Task: estimate the ML-HSE06 hybrid DFT result for AsO7P2(010) surface (P1) (from the bulk band edges).
Answer: ionization energy 10.16 eV

Q: What does ML-HSE06 hybrid DFT give for the (110) surface of SrTiF5 (C2/c) (from the bulk band edges)?
A: The ionization energy is 6.02 eV.

Task: estimate the ML-HSE06 hybrid DFT result for HgO7P2Sr(10-1) surface (P-1) (from the bulk band edges).
Answer: ionization energy 7.86 eV

Task: estimate the ML-HSE06 hybrid DFT result for Cu7Nb8O21S3Ti(001) surface (C2/m) (from the bulk band edges).
Answer: ionization energy 5.68 eV

Task: estimate the ML-r2SCAN meta-GGA result for KReSe4(001) surface (Pnma) (from the bulk band edges).
Answer: ionization energy 5.42 eV

Q: What does ML-HSE06 hybrid DFT give for BBe4PS4(110) surface (Pmn21) (from the bulk band edges)?
A: The ionization energy is 6.30 eV.

Task: estimate the ML-r2SCAN meta-GGA result for BaOSeZn(101) surface (Cmcm) (from the bulk band edges).
Answer: ionization energy 4.33 eV

Task: estimate the ML-r2SCAN meta-GGA result for the (0001) surface of Sr6SnNb4O18 (R-3m) (from the bulk band edges).
Answer: ionization energy 5.38 eV